Estimates, from a fitted model

In the case of Hg₀.₆Ba₀.₄Se, the room-temperature ML-estimated longitudinal sound velocity v_L is 3.10 km/s.
In the case of MnS₀.₉₈O₀.₀₂, the room-temperature ML-estimated band gap is 2.80 eV.
In the case of Li3GdSb2, the room-temperature ML-estimated electron affinity is 3.60 eV.
In the case of Eu5O4(SeO3)2Br3, the room-temperature ML-estimated band gap is 2.51 eV.